- Rh6In2C (Fm-3m), (110) surface: ML-r2SCAN γ_surf 1.9 J/m2
- monoclinic Ag5Hg2Al5(SO4)12(10-1) slab (#3): ML-r2SCAN γ_surf 0.5 J/m2